These notes report only estimates from a machine-learned model of what the named methods would give, not calculations or measurements. Some random noise has been added.

For reference, the surrogate HSE06 neutral-pair binding energy (positive when the pair is more stable than its separate neutral parts) for an interstitial H atom directly beside a single Li atom replacing W in bulk 2H-WS2 is 1.7 eV.
At the surrogate HSE06 level, the defect-pair binding energy (all species neutral, positive for attraction) for Y2O3 with Mn occupying one Y site sitting right next to an empty O lattice site is 1.2 eV.
Question: For the first-neighbour pair formed by one H atom in place of a host O atom and Bi at a site normally held by O in cuprite Cu2O, what is the pair binding energy (energy of the isolated neutral defects minus that of the neutral pair) in surrogate HSE06? Answer: 0.2 eV.
The predicted pairing energy (isolated neutral defects minus neutral pair, positive if bound) for a complex of the P-on-Se substitution and the Sr-on-Mo substitution at nearest-neighbour separation in monolayer MoSe2, using surrogate HSE06, is 0.43 eV.
When an extra Pd atom between lattice sites and an interstitial Cr atom in adjacent positions in the θ-Al2O3 lattice is treated with surrogate HSE06, the binding energy (drop in energy from two distant neutral defects to one neutral pair) is about 1.74 eV.
In surrogate HSE06, the neutral binding energy (referenced to the two isolated neutral defects, positive if pairing is favoured) associated with a defect pair in bulk 2H-WS2 with an interstitial Fe atom next to a single Si atom replacing W is 2.5 eV.
Note on P substituting for O in the first coordination shell of an extra Mn atom between lattice sites in Hf0.5Zr0.5O2 in hafnia's polar orthorhombic form, with Hf and Zr in alternate (001) planes: neutral binding energy (referenced to the two isolated neutral defects, positive if pairing is favoured) with surrogate HSE06 is 3.96 eV.
Surrogate HSE06 pair stabilization energy (energy saved by combining two neutral defects into a neutral complex) for Si on the O sublattice and a vacancy on the Y sublattice side by side in Y2O3 (Ia-3): 6.70 eV.
System: a single vanadium atom replacing Ga as a nearest neighbour of the Re_Ga substitutional defect in InGaAs2; functional: surrogate HSE06; pair dissociation energy (energy needed to split the neutral pair into isolated neutral defects): 0.1 eV.
The neutral-state binding energy obtained with surrogate HSE06 for a single Bi atom replacing Mg as a nearest neighbour of the O vacancy in rock-salt MgO is about 2.20 eV.
The surrogate HSE06 data give the neutral-pair binding energy (positive when the pair is more stable than its separate neutral parts) for substitutional As on the Al site adjacent to Cu at a site normally held by Al in θ-Al2O3 as 5.0 eV.
Checked the surrogate HSE06 defect-defect binding energy for the 1NN complex of Cr on the Ca sublattice with Ag at an interstitial site in CaF2 (remark: all defects neutral) and got about 0.8 eV.
Next is a complex of an interstitial vanadium atom and one As atom in place of a host O atom at nearest-neighbour separation in HfSiO4 (I41/amd), where surrogate HSE06 puts the complex binding energy (sum of the two neutral formation energies minus that of the neutral pair) at 5.11 eV.
The surrogate HSE06 value of the neutral complex binding energy for a single Sc atom replacing W and the O_S substitutional defect on neighbouring sites in bulk 2H-WS2 is 0.8 eV.
The surrogate HSE06 number for the pairwise binding energy of ZrO2 (P21/c) with an interstitial Zr atom sitting right next to Cl at a site normally held by O (remark: all defects neutral) is -0.8 eV.
